All values below are estimates from a machine-learned model of what the named method would give, not calculations or measurements. Some random noise has been added.

Using surrogate r2SCAN, we find that the interfacial dopant segregation energy for substitutional Se placed at the Hf-on-SiGe(001) interface (remark: an idealized interface) is -3.2 eV.
The table lists the surrogate HSE06 neutral-pair binding energy for the nearest-neighbour pair of a vacancy on the N sublattice and a single Br atom replacing N in bulk hexagonal BN as 4.6 eV.
Property: interface segregation energy (referenced to the dopant inside the semiconductor, negative if the best interface site attracts it); system: a single Cl interstitial at the interface between ZrSi and Ge(001) (remark: an idealized interface); surrogate r2SCAN value: about -2.98 eV.
The segregation energy (energy change on moving the dopant from inside the semiconductor to its most stable interface site) obtained with surrogate r2SCAN for As on the Si sublattice at the interface of CaSi on Si(110) (remark: an idealized interface) is about -0.79 eV.
The entry for the nearest-neighbour configuration of interstitial Ti and a single Be atom replacing Si in 4H-SiC records the surrogate HSE06 defect-pair binding energy (all species neutral, positive for attraction) as about 5.1 eV.
Evaluating the segregation energy per dopant atom for the O interstitial at the interface that Ge(001) forms with ErSi (remark: an idealized interface) with surrogate r2SCAN gives about -2.4 eV.
